compound & space group & theory & rms electron group velocity at EF [×10⁵ m/s] \\
\hline
Zr6Fe5B & Immm & ML-DFT-r2SCAN & 3.36 \\
Sr2Pt3Ga4Cu & I41/a & ML-DFT-r2SCAN & 5.87 \\
SrCuSn3 & I4mm & ML-DFT-r2SCAN & 10.0 \\
NbInO2 & P6_3/mmc & ML-DFT-r2SCAN & 6.98 \\
Fe9Si & I4_1/a & ML-DFT-r2SCAN & 4.06 \\
Sb2Rh5InC2 & P4/mbm & ML-DFT-r2SCAN & 3.52 \\
Zr3TiMn2Al4Mo2 & P4/nmm & ML-DFT-r2SCAN & 2.38 \\
AlRh3S8 & P6_3mc & ML-DFT-r2SCAN & 1.77 \\
V3W5 & Cmmm & ML-DFT-r2SCAN & 7.26 \\
Nb4Ni2Pd3 & C2/m & ML-DFT-r2SCAN & 3.57 \\
Y2IrSb & Amm2 & ML-DFT-r2SCAN & 3.80 \\
ScCoZnGe2 & I-4m2 & ML-DFT-r2SCAN & 3.92 \\
AcSb2S & Cmcm & ML-DFT-r2SCAN & 11.9 \\
Zr4Ir & I4/m & ML-DFT-r2SCAN & 3.74 \\
La4CoIn & P-31m & ML-DFT-r2SCAN & 2.99 \\
Ba2Ga2Pd3Au & Pmm2 & ML-DFT-r2SCAN & 5.29 \\
BaBiS3 & Imma & ML-DFT-r2SCAN & 4.58 \\
YIr2Sn & P4/mmm & ML-DFT-r2SCAN & 7.19 \\
MnPt2 & Cmcm & ML-DFT-r2SCAN & 3.64 \\
Li4CuTe3 & Cmmm & ML-r2SCAN+rVV10 & 4.00 \\
Sb2Ir2B2C & C2/m & ML-DFT-r2SCAN & 5.28 \\
BaCaLa2Ir & P4/mmm & ML-DFT-r2SCAN & 3.52 \\
SrCuIrSn2 & P2_1/m & ML-DFT-r2SCAN & 5.93 \\
W5Co4Ru & F-43m & ML-DFT-r2SCAN & 2.94 \\